Surrogate-model predictions for real and hypothetical materials (not simulated directly):

| compound | symmetry | case | method | remark | result |
|---|---|---|---|---|---|
| Mn2FeTaO6 | #14 | oxygen vacancy migration, ion charge: -2, path: the easiest | ML-HSE06 on a learned potential's paths | - | activation energy for migration 0.74 eV |
| BiAs7O19 | P-6c2 | O vacancy, in the growth that favours it most | ML-r2SCAN with HSE06 band edges | further charges may be stable | formation energy with the Fermi level at midgap 1.01 eV |
| C6H8N2OS | #14 | - | ML-r2SCAN+rVV10 | - | estimated bandgap energy 3.22 eV |
| Sn3Te4 | #220 | (110) slab | ML-r2SCAN+rVV10 | - | E_vac − E_F 4.69 eV |
| ScSb3Te6 | #166 | tellurium-site selenium | an ML model of the study of a defect (r2SCAN+rVV10, against HSE06's band edges) | further charges may be stable | defect formation enthalpy at mid-gap E_F under the growth conditions most favourable to the defect 0.13 eV |
| BN (0001) (P6_3/mmc) grown on TlInSe2 (100) (I4/mcm) | - | - | ML-r2SCAN+rVV10 | this method failed a lab check | work of separation 0.24 J m-2 |
| OsSeS in bilayer form | - | - | ML-r2SCAN+rVV10 | this method failed a lab check | work of separation 0.440 J m-2 |
| InNb3(SbO4)6 | #146 | - | ML-r²SCAN | - | conduction-band effective mass 0.70 mₑ |